Surrogate-model predictions

Task: estimate the ML-estimated r2SCAN+rVV10 result for a Cmcm SrSn(111)/Pm-3m BaMoO3(100) junction.
Answer: ideal work of separation 1.7 J/m²